Formula	Symmetry	Method	Effective mass of holes [mₑ]
Cs3Co2F7	C2	ML-r²SCAN+U	39